Surrogate-model predictions for materials that may not exist (not calculations):

ML-r2SCAN+rVV10 gives Sn (100) on top of Cu2S (101) (remark: this method failed a lab check) a work of separation of 0.90 J m⁻².
ML-r2SCAN+rVV10 with HSE06 band edges gives Zn3Mo2O9 (10-2) on top of Li2CN2 (101) a valence band offset of Zn3Mo2O9 with respect to Li2CN2 of -1.41 eV.
ML-DFT-r2SCAN predicts that Rb9In4As7 (Cmce) has a r2SCAN-calculated ε_inf of 6.72.
ML-r2SCAN+rVV10 predicts that KNbSe3 (P212121) has a shear elastic modulus of 13.2 GPa.
ML-DFT-r2SCAN predicts that a dilute Ir solute in Ti (Im-3m) has a solution energy relative to the elemental solute of -2.08 eV.
ML-DFT-r2SCAN gives a-Si0.42La0.41Ga0.17O1.71 (remark: a learned potential made the glass) a static k value of 13.2.
ML-DFT-r2SCAN predicts that NiAgSn2 (P-3m1) has a ħω_p (r²SCAN) of 6.52 eV.
ML-r2SCAN with hybrid band edges predicts that the ML WSe2–a-SiO0.8N0.8 interface (remark: a learned potential made the glass; this method failed a lab check) has a conduction band discontinuity (barrier for electrons) of 1.75 eV.
ML-DFT-r2SCAN predicts that Li2Sc2Ag6PdF17 (P-1) has a hole effective mass mh* of 17.4 m_0.
ML-DFT-r2SCAN predicts that ZrGe on ZnO (0001) has a specific interface energy γi of -2.84 J m⁻².
ML-DFT-r2SCAN predicts that amorphous Ni0.46B0.39Fe0.15 alloy (remark: a learned potential made the glass) has a formation energy of -0.10 eV/atom.
ML-DFT-r2SCAN predicts that the Ag host with Ba solute at T = 800 K has a Gibbs free energy of grain boundary segregation of -1.30 eV.